crystal & space group & functional & result \\
\hline
MgTiMn2Nb2O12 & P-1 & ML-DD-r2SCANH with spin-orbit coupling & estimated band gap 3.5 eV \\
SrAl4As2O12 & I4/m & ML-r2SCAN & static permittivity 11 \\